amorphous Sb10La54Ge36
functional: ML-r2SCAN with HSE06's shift
remark: a learned potential made the glass; this method failed a lab check
predicted Tauc gap: 1.92 eV

a-Al–Ge–Hf–Y–O–N (25.4 at.% Al, 8.8 at.% Ge, 6.1 at.% Hf, 3.5 at.% Y, 21.9 at.% O and 34.2 at.% N)
functional: ML-r2SCAN with HSE06's shift
remark: a learned potential made the glass; this method failed a lab check
predicted Tauc gap: 3.77 eV

a-GeSiTeS (atomic ratio Ge:Si:Te:S = 20:25:51:4)
functional: ML-r2SCAN with HSE06's shift
remark: a learned potential made the glass; this method failed a lab check
predicted Tauc gap: 0.87 eV

amorphous In62Zn23Sn10W5 oxide
functional: ML-r2SCAN with HSE06's shift
remark: a learned potential made the glass; this method failed a lab check
predicted Tauc gap: 2.38 eV

a-Ta–Zr–O (24.3 at.% Ta, 5 at.% Zr and 70.7 at.% O)
functional: ML-r2SCAN with HSE06's shift
remark: a learned potential made the glass; this method failed a lab check
predicted Tauc gap: 4.69 eV

amorphous Al75La25 oxide
functional: ML-r2SCAN with HSE06's shift
remark: a learned potential made the glass; this method failed a lab check
predicted Tauc gap: 6.12 eV

amorphous Si76Mg16La8 oxide
functional: ML-r2SCAN with HSE06's shift
remark: a learned potential made the glass; this method failed a lab check
predicted Tauc gap: 6.71 eV

amorphous W56Zr44 oxide
functional: ML-r2SCAN with HSE06's shift
remark: a learned potential made the glass; this method failed a lab check
predicted Tauc gap: 4.18 eV

a-La–Hf–Si–O (17 at.% La, 13.7 at.% Hf, 5.4 at.% Si and 63.8 at.% O)
functional: ML-r2SCAN with HSE06's shift
remark: a learned potential made the glass; this method failed a lab check
predicted Tauc gap: 5.61 eV

a-Hf–Ta–Si–O (27.1 at.% Hf, 4.2 at.% Ta, 1.3 at.% Si and 67.4 at.% O)
functional: ML-r2SCAN with HSE06's shift
remark: a learned potential made the glass; this method failed a lab check
predicted Tauc gap: 5.10 eV

a-Te–Ba–O (24.8 at.% Te, 12.8 at.% Ba and 62.4 at.% O)
functional: ML-r2SCAN with HSE06's shift
remark: a learned potential made the glass; this method failed a lab check
predicted Tauc gap: 3.80 eV

a-AlInSbTe (atomic ratio Al:In:Sb:Te = 38:5:10:47)
functional: ML-r2SCAN with HSE06's shift
remark: a learned potential made the glass; this method failed a lab check
predicted Tauc gap: 1.21 eV

a-Al–Si–Ba–Sr–O (30.8 at.% Al, 5.5 at.% Si, 2 at.% Ba, 1.2 at.% Sr and 60.5 at.% O)
functional: ML-r2SCAN with HSE06's shift
remark: a learned potential made the glass; this method failed a lab check
predicted Tauc gap: 5.83 eV

amorphous Si95Zr5 oxynitride with 5% N
functional: ML-r2SCAN with HSE06's shift
remark: a learned potential made the glass; this method failed a lab check
predicted Tauc gap: 5.82 eV

amorphous Hf54Al34Zr12 oxynitride with 51% N
functional: ML-r2SCAN with HSE06's shift
remark: a learned potential made the glass; this method failed a lab check
predicted Tauc gap: 3.39 eV

a-Si–Zn–Zr–O (26.1 at.% Si, 5.6 at.% Zn, 3.5 at.% Zr and 64.8 at.% O)
functional: ML-r2SCAN with HSE06's shift
remark: a learned potential made the glass; this method failed a lab check
predicted Tauc gap: 5.81 eV

amorphous Hf56Mo44 oxide
functional: ML-r2SCAN with HSE06's shift
remark: a learned potential made the glass; this method failed a lab check
predicted Tauc gap: 4.00 eV

amorphous As36Ge9Se31Te24
functional: ML-r2SCAN with HSE06's shift
remark: a learned potential made the glass; this method failed a lab check
predicted Tauc gap: 1.07 eV

a-GeSiS (atomic ratio Ge:Si:S = 45:14:41)
functional: ML-r2SCAN with HSE06's shift
remark: a learned potential made the glass; this method failed a lab check
predicted Tauc gap: 0.88 eV

a-Ge–Al–Ta–O–N (28.2 at.% Ge, 8.2 at.% Al, 2.7 at.% Ta, 31.7 at.% O and 29.2 at.% N)
functional: ML-r2SCAN with HSE06's shift
remark: a learned potential made the glass; this method failed a lab check
predicted Tauc gap: 3.55 eV

a-Al–Si–Hf–O–N (21.8 at.% Al, 8.4 at.% Si, 8 at.% Hf, 54.4 at.% O and 7.4 at.% N)
functional: ML-r2SCAN with HSE06's shift
remark: a learned potential made the glass; this method failed a lab check
predicted Tauc gap: 5.13 eV

a-GeTeSe (atomic ratio Ge:Te:Se = 35:40:25)
functional: ML-r2SCAN with HSE06's shift
remark: a learned potential made the glass; this method failed a lab check
predicted Tauc gap: 0.71 eV

amorphous Bi45B44Zn11 oxide
functional: ML-r2SCAN with HSE06's shift
remark: a learned potential made the glass; this method failed a lab check
predicted Tauc gap: 3.83 eV

a-Si–La–Al–O (23 at.% Si, 9.9 at.% La, 2.5 at.% Al and 64.6 at.% O)
functional: ML-r2SCAN with HSE06's shift
remark: a learned potential made the glass; this method failed a lab check
predicted Tauc gap: 6.55 eV